Estimated by a model fitted to DFT

{"formula": "rutile TiO2", "sg": "P42/mnm", "case": "As on O's site next to Mo on Ti's site", "xc": "ML-estimated hybrid DFT (HSE06)", "remark": "shallow levels aren't counted", "transition level above valence band (0/-1) [eV]": 2.91}
{"formula": "cubic boron arsenide", "sg": "F-43m", "case": "Ti–In complex (Ti_B–In_B)", "xc": "ML-predicted hybrid DFT (HSE06)", "binding energy (positive if they attract) (between neutral defects) [eV]": 0.01}
{"formula": "rutile stannic oxide", "sg": "P42/mnm", "case": "W–As complex (W_Sn–As_O)", "xc": "ML-hybrid DFT (HSE06)", "remark": "shallow levels aren't counted", "transition level above valence band (+2/+1) [eV]": 1.16}
{"formula": "alpha-quartz germanium oxide", "sg": "P3121", "case": "Zn–Hf complex (Zn_Ge–Hf_Ge)", "xc": "surrogate hybrid DFT (HSE06)", "remark": "shallow levels aren't counted", "transition level above valence band (-1/-2) [eV]": 2.73}
{"formula": "hafnium dioxide (HfO2)", "sg": "Pca21", "case": "vacancy–As complex (V_Hf–As_Hf)", "xc": "surrogate hybrid DFT (HSE06)", "remark": "shallow levels aren't counted", "transition level above valence band (-3/-5) [eV]": 4.12}
{"formula": "monoclinic gallia", "case": "Ga–As complex (Ga_i–As_Ga)", "xc": "ML-hybrid DFT (HSE06)", "binding energy (positive if they attract) (As_Ga(0) + Ga_i(+1) + 2 e⁻ → As_Ga–Ga_i(-1)) [eV]": 1.1}
{"formula": "silicon (Si)", "case": "F–Pd complex (F_i–Pd_Si)", "xc": "ML-estimated hybrid DFT (HSE06)", "binding energy (positive if they attract) (Pd_Si(0) + F_i(-1) → Pd_Si–F_i(-1)) [eV]": 0.94}
{"formula": "4H-silicon carbide", "case": "Mg–B complex (Mg_Si–B_C)", "xc": "ML-hybrid DFT (HSE06)", "remark": "shallow levels aren't counted", "transition level above valence band (+2/+1) [eV]": 0.11}
{"formula": "hafnon (hafnium orthosilicate)", "case": "Fe–Ba complex (Fe_Hf–Ba_Si)", "xc": "ML-hybrid DFT (HSE06)", "binding energy (positive if they attract) (between neutral defects) [eV]": 1.62}
{"formula": "ZrO2", "sg": "P21/c", "case": "B migration by the interstitial mechanism, monoclinic, charge -1", "xc": "ML-hybrid DFT (HSE06)", "migration barrier [eV]": 1.75}
{"formula": "α-quartz silicon dioxide", "case": "Cu–Cd complex (Cu_i–Cd_Si)", "xc": "ML-hybrid DFT (HSE06)", "binding energy (positive if they attract) (between neutral defects) [eV]": 7.28}
{"formula": "wurtzite AlN", "sg": "P63mc", "case": "As on Al's site next to interstitial Na", "xc": "surrogate hybrid DFT (HSE06)", "binding energy (positive if they attract) (As_Al(-2) + Na_i(+1) + e⁻ → As_Al–Na_i(-2)) [eV]": 2.06}
{"formula": "bixbyite indium sesquioxide", "case": "vacancy-mediated Te diffusion on the O sublattice, q = +2", "xc": "ML-DFT (r2SCAN)", "migration barrier [eV]": 2.78}
{"formula": "β-silicon nitride", "case": "O–Zr complex (O_i–Zr_Si)", "xc": "ML-hybrid DFT (HSE06)", "binding energy (positive if they attract) (Fermi level at the conduction band's bottom) [eV]": -0.68}
{"formula": "IGZO (InGaZnO4)", "sg": "P2/m", "case": "Sn–Be complex (Sn_Ga–Be_Ga), ordered alloy", "xc": "estimated hybrid DFT (HSE06)", "binding energy (positive if they attract) (between neutral defects) [eV]": 2.72}
{"formula": "cubic Y2O3", "sg": "Ia-3", "case": "C on Y's site next to Si on O's site", "xc": "surrogate hybrid DFT (HSE06)", "binding energy (positive if they attract) (C_Y(-3) + Si_O(-2) → C_Y–Si_O(-5)) [eV]": 1.47}
{"formula": "molybdenite (molybdenum(IV) sulfide)", "sg": "P63/mmc", "case": "S–Ta complex (S_i–Ta_Mo)", "xc": "ML-predicted hybrid DFT (HSE06)", "remark": "shallow levels aren't counted", "transition level above valence band (+1/0) [eV]": 0.72}
{"formula": "gallium(III) nitride (GaN)", "case": "Ga–F complex (Ga_i–F_N)", "xc": "estimated hybrid DFT (HSE06)", "remark": "shallow levels aren't counted", "transition level above valence band (+5/+3) [eV]": 0.61}
{"formula": "h-BN", "sg": "P63/mmc", "case": "interstitial Co next to interstitial Cu", "xc": "ML-predicted hybrid DFT (HSE06)", "binding energy (positive if they attract) (Co_i(+2) + Cu_i(+2) → Co_i–Cu_i(+4)) [eV]": -2.15}
{"formula": "cubic diamond (carbon)", "case": "Ga–Be complex (Ga_C–Be_C)", "xc": "ML-estimated hybrid DFT (HSE06)", "binding energy (positive if they attract) (Be_C(0) + Ga_C(0) → Be_C–Ga_C(0)) [eV]": 4.57}
{"formula": "alpha-Al2O3", "sg": "R-3c", "case": "Br on O's site next to Sr on Al's site", "xc": "ML-hybrid DFT (HSE06)", "binding energy (positive if they attract) (Br_O(+1) + Sr_Al(-1) → Br_O–Sr_Al(0)) [eV]": 1.01}
{"formula": "tetragonal strontium titanium oxide", "sg": "I4/mcm", "case": "Ta–Sc complex (Ta_Sr–Sc_Ti)", "xc": "ML-predicted hybrid DFT (HSE06)", "binding energy (positive if they attract) (Fermi level at the conduction band's bottom) [eV]": 0.09}
{"formula": "germanium (Ge)", "case": "In–Al complex (In_Ge–Al_Ge)", "xc": "ML-predicted hybrid DFT (HSE06)", "remark": "shallow levels aren't counted", "transition level above valence band (-1/-2) [eV]": 0.37}
{"formula": "2H-tungsten diselenide", "sg": "P63/mmc", "case": "Re–Na complex (Re_W–Na_W)", "xc": "ML-predicted hybrid DFT (HSE06)", "binding energy (positive if they attract) (Na_W(-3) + Re_W(+1) → Na_W–Re_W(-2)) [eV]": 1.36}